Estimated by a model fitted to DFT

[ML-estimated HSE06] 4H-SiC, nearest-neighbor pair of a C interstitial and a W_C substitution (remark: shallow levels aren't counted): position of the 0/-1 level above the VBM = 2.86 eV
[surrogate HSE06] CdTe, +2 state of Ge interstitial, zinc-blende: kinetic barrier to long-range diffusion = 0.85 eV
[ML-estimated HSE06] GaN, interstitial Cr atoms in the +4 charge state, wurtzite: hopping barrier for long-range diffusion = 1.89 eV
[estimated HSE06] InGaZnO4 (P2/m), substitutional Sc on the Zn site paired with Ga at a site normally held by O at nearest-neighbour distance, an ordered alloy: neutral-state association energy = 1.21 eV
[ML-estimated HSE06] monoclinic HfO2 (P21/c), nearest-neighbour pair of an extra Cu atom between lattice sites and the Be-on-Hf substitution: pair binding energy (Be_Hf(-1) + Cu_i(+2) → Be_Hf–Cu_i(+1)) = 2.49 eV
[surrogate HSE06] SiO2 (P3221), B(i) carrying total charge +1, α-quartz: migration barrier = 1.45 eV
[surrogate r2SCAN] TiO2 (I41/amd), Fe in interstitial configuration, q = +1, anatase: long-range migration barrier = 0.75 eV
[ML-predicted r2SCAN] bixbyite Y2O3, interstitial Cl atoms in charge state +3: migration barrier = 2.07 eV
[estimated HSE06] alpha-Al2O3, 1NN complex of the Cu interstitial with an interstitial Cu atom: Fermi-level-dependent binding energy at the valence band's top = -2.34 eV
[ML-estimated HSE06] β-Ga2O3, 1NN complex of the Se_O substitutional defect with interstitial O: binding energy associated with Se_O(0) + O_i(-2) → Se_O–O_i(-2) = 0.43 eV
[surrogate HSE06] zinc-blende SiGe, Be_i-N_i pair, an ordered alloy: binding energy with pair and constituents neutral = 1.3 eV
[ML-HSE06] Hf0.5Zr0.5O2 in hafnia's polar orthorhombic form, with Hf and Zr in alternate (001) planes, complex of the Zr vacancy and an extra, interstitial N atom (remark: shallow levels aren't counted): transition level above valence band (-1/-2) = 2.34 eV
[estimated HSE06 hybrid DFT] rocksalt magnesium monoxide, complex formed by a carbon interstitial defect and a vanadium interstitial defect: complex binding energy (C_i^{0} + vanadium_i^{+1} → (C_i-vanadium_i)^{+1}, > 0 is attractive) = 2.04 eV
[ML-predicted HSE06] rutile GeO2, C on O's site next to Na on Ge's site: binding energy of the complex formed via C_O(+2) + Na_Ge(-3) → C_O–Na_Ge(-1) = 3.61 eV
[ML-estimated HSE06] In2O3 (Ia-3), Ru migration by the interstitial mechanism, bixbyite, charge +3: energy barrier for diffusion (excluding formation) = 1.68 eV
[surrogate HSE06] monoclinic ZrO2 (P21/c), Nb_Zr-P_Zr complex: binding energy (positive if they attract) (Nb_Zr(-1) + P_Zr(-3) → Nb_Zr–P_Zr(-4)) = -0.16 eV
[surrogate r2SCAN] GaAs (F-43m), F_As–V_As complex carrying total charge -1, zinc-blende: migration barrier = 2.54 eV
[estimated HSE06] hexagonal La2O3, complex of Cu at a site normally held by La and an extra Cu atom between lattice sites at nearest-neighbour separation: neutral complex dissociation energy = 5.03 eV
[ML-predicted HSE06] germanium, Y_Ge substitutional defect adjacent to the Li-on-Ge substitution (remark: shallow levels aren't counted): energy of the -1/-2 transition above the valence band top = 0.37 eV
[ML-estimated HSE06] bixbyite Sc2O3, V_O-Cu_i pair: binding energy (Fermi level at mid-gap) = 0.04 eV
[ML-HSE06] diamond cubic Si (Fd-3m), Be on Si's site next to interstitial vanadium (V, which isn't a vacancy): pairing energy (Be_{Si}′′ + vanadium_{i}•• + h⁺ -> (Be_{Si}-vanadium_{i})•, energy cost of separating the pair) = 2.18 eV
[ML-estimated HSE06] hafnon, HfSiO4, Sn substituting for Hf next to interstitial N (remark: shallow levels aren't counted): location of ε(-2/-3) above the valence band edge = 5.92 eV